Approximate values from a learned model for real and hypothetical materials (not first-principles results)

CdSbS<sub>2</sub>Cl [Pnma], Te atom occupying a Sb lattice site (Te<sub>Sb</sub>), Δμ at the growth limit of lowest defect ΔH<sub>f</sub>; ML-r²SCAN with HSE06 band edges (remark: further charges may be stable); defect formation energy with E<sub>F</sub> halfway between the VBM and CBM: 0.5 eV
K<sub>2</sub>ZrGe<sub>3</sub>O<sub>9</sub> [P6<sub>3</sub>/m], O vacancy (V<sub>O</sub>); ML-r²SCAN with HSE06 band edges (remark: further charges may be stable); acceptor level (-/0) above E<sub>v</sub>: 5.1 eV